Neither calculated nor measured, every value below is a machine-learned model's estimate of what the named method would find. Some random noise has been added.

This section concerns boron at an interstitial site adjacent to a silver substitutional on hafnium in monoclinic hafnium oxide (P21/c), whose binding energy (positive if they attract) (between neutral defects) in estimated DFT-HSE06 is 6.6 eV.
Modelling the H_O–Li_Ti center in anatase (TiO2) with estimated DFT-HSE06, one finds that the binding energy of the complex (positive = bound) for neutral defects is about 1.5 eV.
Q: What is the estimated DFT-HSE06 pair binding energy for neutral pair from neutral constituents (energy cost of separating the pair) for the Ru–Mn complex (Ru_Sr–Mn_i) in antiferrodistortive strontium titanium oxide? A: about 3.0 eV.
In this work, the binding energy of the complex (neutral defects, positive means attraction) for interstitial Na next to interstitial vanadium in Cu2O (Pn-3m) at the estimated DFT-HSE06 level is about 1.7 eV.
For the binding energy (positive if they attract) (between neutral defects) of a gold–cobalt defect pair (Au(i)–Co(i)) in GaP, estimated DFT-HSE06 yields about 1.5 eV.
In the estimated DFT-HSE06 description of the Na_{i}–N_{O} pair in theta-aluminum(III) oxide, the association energy (energy released on pairing) for neutral defects is about 4.44 eV.
Estimated DFT-HSE06 predicts the association energy (energy released on pairing, with all species neutral) for the V_W defect in monolayer WSe2 after capturing an added platinum atom on top of the layer to be 4.08 eV.
Here the E_b (positive means attraction) for neutral defects for a nearest-neighbor H_As–Cr_i pair in AlAs (aluminum arsenide) is given by estimated DFT-HSE06 as about 2.2 eV.
Question: For Sb on Zn's site next to interstitial Mo in wurtzite ZnO (P63mc), what is the complex binding energy (positive if bound) for neutral pair from neutral constituents in estimated DFT-HSE06? Answer: 1.80 eV.
Result for a beryllium–palladium defect pair (Be_B–Pd_i) in hexagonal BN, estimated DFT-HSE06 level, association energy for neutral pair from neutral constituents (positive = bound): about 4.1 eV.
The estimated DFT-HSE06 prediction for the binding energy Eb (positive = bound) for neutral pair from neutral constituents of a complex of an interstitial Ag atom and a Sr-site vacancy in antiferrodistortive strontium titanate is 5.7 eV.
Result for Li_i–V_Zr in baddeleyite (ZrO2), estimated DFT-HSE06 level, binding energy Eb (neutral defects, energy released on pairing): 5.51 eV.
The predicted binding energy (positive if they attract) (between neutral defects) for a vacancy of In next to interstitial Pt in CuAu-I ordered InGaAs2 (P-4m2, an ordered alloy), using estimated DFT-HSE06, is 3.1 eV.
